# Surrogate-model predictions for known or invented materials

When BaCu₂Se₂ (001) on top of TiO₂ (100) [P4₂/mnm] is calculated with ML-r²SCAN+rVV10 (remark: this method failed a lab check), the interface separation energy is 0.77 J/m2.

When a-Zr₀.₅₄Al₀.₂₈Si₀.₁₈Ox is calculated with ML-r²SCAN+rVV10 (remark: a learned potential made the glass), the Young's modulus is 125 GPa.

We ran ML-r²SCAN with HSE06 band edges on S_O in Li₂WO₄ in I-42d (under the most favorable growth conditions for the defect) (remark: further charges may be stable) and found that its energy of defect formation with the Fermi level at the gap centre is 1.31 eV.

When K₈BaRaH₁₂ in P-1 is calculated with ML-DFT-r2SCAN (remark: without LO-TO splitting), the top zone-centre optical mode is 1052 cm⁻¹.

We ran ML-DFT-HSE06 on MgHfN₂(10-14) surface in R-3m (from the bulk band edges) and found that its valence band maximum below the vacuum level is 4.76 eV.

When Hᵢ in In₂Ti₄O₁₁ in C2/c is calculated with ML-DFT-HSE06 (remark: further charges may be stable), the (+/0) defect level above the top of the valence band is 3.91 eV.

We ran ML-DFT-r2SCAN on Li₄RhH₄ in I4/m and found that its predicted VBM–CBM gap is 0.00 eV.

We ran ML-r²SCAN+rVV10 on a-Si₀.₆Al₀.₂Sr₀.₂Ox (remark: a learned potential made the glass) and found that its formation energy per atom is -3.13 eV per atom.

We ran ML-r²SCAN+rVV10 on MgHgTe₂ in Pmn2₁ (calculated at 300 K) and found that its isotopically pure κph is 0.83 W/(m K).

When Ag₃AsS₄ (010) on top of GeSb₂Te₄ (0001) is calculated with ML-r²SCAN+rVV10 (remark: this method failed a lab check), the interface separation energy is 0.32 J/m2.

We ran ML-r²SCAN+U on the (111) surface of Rb3CrF7 in P4/mbm (from the bulk band edges) and found that its valence band maximum below the vacuum level is 6.59 eV.

We ran ML-r²SCAN+rVV10 on the (010) surface of Cd2ZnS3 in Cmc21 and found that its valence band maximum below the vacuum level is 6.29 eV.

We ran ML-r²SCAN+rVV10 on SnS(001) surface in P4/nmm (from the bulk band edges) and found that its valence band maximum below the vacuum level is 4.26 eV.

We ran ML-r²SCAN and r²SCAN+rVV10 on RaCdS₂ in P3m1 and found that its electronic dielectric constant is 5.02.

We ran ML-DFT-r2SCAN on FePS in P2₁/c and found that its static dielectric constant is 28.9.

We ran ML-DD-r²SCANH with spin-orbit coupling on RbY₂InSe₄ in R-3m and found that its predicted VBM–CBM gap is 2.14 eV.